All values below are estimates from a machine-learned model of what the named method would give, not calculations or measurements. Some random noise has been added.

We report the ML-HSE06 binding energy (cost of moving the two defects far apart, all species neutral) for the first-neighbour pair formed by the Au interstitial and Ga occupying one Zn site in ZnTe as about 0.79 eV.
Going by ML-HSE06, the binding energy for the nearest-neighbour configuration of C at a site normally held by O and one Cd atom in place of a host Sn atom in SnO (P4/nmm) (remark: all defects neutral) should be 0.4 eV.
For one N atom adsorbed on the sheet and the La_W substitutional defect on neighbouring sites in monolayer WS2 (remark: all defects neutral), we find the ML-HSE06 defect-defect binding energy to be 1.6 eV.
With exchange and correlation described by ML-HSE06, the neutral-pair binding energy for the nearest-neighbour configuration of W substituting for Ga and the Ta_i defect in crystalline InGaZnO4, with Ga and Zn ordered in rows is about -0.4 eV.
ML-HSE06 puts the defect-pair binding energy (all species neutral, positive for attraction) for a vacancy left by a missing O atom next to Pd occupying one Si site in α-quartz SiO2 at about 4.50 eV.
Applied to Zn at an interstitial site next to interstitial Ti in wurtzite ZnO, ML-HSE06 gives the defect-pair binding energy (all species neutral, positive for attraction) as about 0.74 eV.
In the case of the Te_N substitutional defect as a nearest neighbour of one Te atom in place of a host N atom in wurtzite AlN, the neutral-state binding energy from ML-HSE06 is -0.41 eV.
If ML-HSE06 is used for Mn on the Cu sublattice paired with one Cu atom in an interstitial position at nearest-neighbour distance in cuprite Cu2O, the resulting binding energy (drop in energy from two distant neutral defects to one neutral pair) is 0.84 eV.
Entry for the Co_i defect directly beside a single Si atom replacing Ga in GaP (F-43m): ML-HSE06 neutral complex binding energy = 0.27 eV.
In the case of cubic BN containing an extra Hf atom between lattice sites and Cr at an interstitial site as nearest neighbours, the pair binding energy (neutral charge states, negative if unbound) from ML-HSE06 is 1.8 eV.
Based on ML-HSE06, the pairwise binding energy for the nearest-neighbour pair of the Cl-on-N substitution and Si at a site normally held by N in cubic BN (remark: all defects neutral) is estimated at 3.6 eV.
What does ML-HSE06 give for the binding energy of one Ag atom in place of a host Al atom immediately neighbouring O at a site normally held by N in wurtzite AlN (remark: all defects neutral)? 4.6 eV.
With ML-HSE06, the defect-pair binding energy for N occupying one As site with the As monovacancy as its nearest neighbour in zinc-blende BAs (remark: all defects neutral) is 0.9 eV.
As for N on the As sublattice directly beside a single Na interstitial in zinc-blende GaAs (remark: all defects neutral), the pair binding energy with ML-HSE06 comes out at about 0.6 eV.
For a defect pair in Hf0.5Zr0.5O2 in hafnia's polar orthorhombic form, with Hf and Zr in alternate (001) planes with the Ta-on-Hf substitution next to Cu at a site normally held by Zr (remark: all defects neutral), we find the ML-HSE06 defect-pair binding energy to be 3.7 eV.
Our ML-HSE06 estimate of the binding energy for a defect pair in Al2O3 (R-3c) with one Be atom in place of a host Al atom next to one Zn atom in an interstitial position (remark: all defects neutral) is 7.50 eV.
The table lists the ML-HSE06 defect binding energy (pair and separate parts all uncharged, positive means bound) for a vacant O site in tetragonal SrTiO3 after capturing interstitial Nb as about 1.2 eV.
